Surrogate-model predictions for known or invented materials

Calculations on a pair of Ir_P and P_Ir antisite defects in ScPIrSn₂ (#119) (charge: 0) with ML-DFT-r2SCAN yield a defect formation energy E_form of a closely spaced antisite pair of 1.35 eV.

Calculations on Hf and S on each other's sites in Hf9V4S (P63/mmc) (charge: 0) with ML-DFT-r2SCAN yield a defect formation energy E_form of a closely spaced antisite pair of 2.94 eV.

Calculations on a pair of Sm_Rb and Rb_Sm antisite defects in SmRb₉Te₆ (#87) (charge: 0) with ML-r2SCAN+rVV10 yield a defect formation energy E_form of a closely spaced antisite pair of 1.05 eV.

With ML-DFT-r2SCAN, we obtain for a pair of Mo_Sc and Sc_Mo antisite defects in MoScN₂ (#62) (charge: 0) a defect formation energy E_form of a closely spaced antisite pair of 1.54 eV.

With ML-DFT-r2SCAN, we obtain for a pair of Fe_Sc and Sc_Fe antisite defects in Fe₃Sc₂As₄ (#164) (charge: 0) a defect formation energy E_form of a closely spaced antisite pair of 1.73 eV.

With ML-DFT-r2SCAN, we obtain for a pair of Sn_Pd and Pd_Sn antisite defects in Sn₂Pd₂Ba (#139) (charge: 0) a defect formation energy E_form of a closely spaced antisite pair of 1.20 eV.

With ML-DFT-r2SCAN, we obtain for La and Y on each other's sites in YLaO3 (P63cm) (charge: 0) a defect formation energy E_form of a closely spaced antisite pair of 0.10 eV.

With ML-DFT-r2SCAN, we obtain for Mg and Li on each other's sites in Li4Mg3Cu2Hg2P8 (C2/c) (charge: 0) a defect formation energy E_form of a closely spaced antisite pair of 0.35 eV.

With ML-DFT-r2SCAN, we obtain for a pair of Al_Nb and Nb_Al antisite defects in Nb₃AlO₆ (#193) (charge: 0) a defect formation energy E_form of a closely spaced antisite pair of 3.49 eV.

Calculations on Pd and S on each other's sites in Pd3SbS5 (P212121) (charge: 0) with ML-DFT-r2SCAN yield a defect formation energy E_form of a closely spaced antisite pair of 2.36 eV.

Calculations on Mn and Hf on each other's sites in Hf4Mn2N (Fd-3m) (charge: 0) with ML-DFT-r2SCAN yield a defect formation energy E_form of a closely spaced antisite pair of 1.38 eV.

With ML-DFT-r2SCAN, we obtain for the V–Mo exchange defect in vanadyl molybdate (#62) (charge: 0) a defect formation energy E_form of a closely spaced antisite pair of 0.52 eV.